Estimates for ideal, clean interfaces

TbVO4(100) [I4_1/amd] on NdCuS2(001) [P2_1/c] / ML-predicted r²SCAN+rVV10 / work of separation: 0.91 J/m²
P2O5(100) [Pnma] on RbBr(100) [Fm-3m] / ML-predicted r²SCAN+rVV10 / work of separation: 0.16 J/m²
Pnma Fe3C(110) on Fddd RuGa2(001) / ML-predicted r²SCAN+rVV10 (remark: this method failed a lab check: work of separation) / work of separation: 3.45 J/m²
R-3m Cs2O(0001) on Fm-3m SrF2(111) / ML-predicted r²SCAN+rVV10 / work of separation: 0.22 J/m²
MgO(100) [Fm-3m] on Li2PdO2(001) [Immm] / ML-predicted r²SCAN+rVV10 / work of separation: 1.13 J/m²
Im-3m Nb(110) on Fm-3m PbTe(110) / ML-predicted r²SCAN+rVV10 (remark: this method failed a lab check: work of separation) / work of separation: 1.87 J/m²
SrS(100) [Fm-3m] on Ba3MgNb2O9(10-12) [P-3m1] / ML-predicted r²SCAN+rVV10 / work of separation: 0.81 J/m²
CrSb(0001) [P6_3/mmc] on HfZrO4(001) [P2_1] [ferroelectric hafnia (100)] / ML-predicted r²SCAN+rVV10 (remark: this method failed a lab check: work of separation) / work of separation: 1.28 J/m²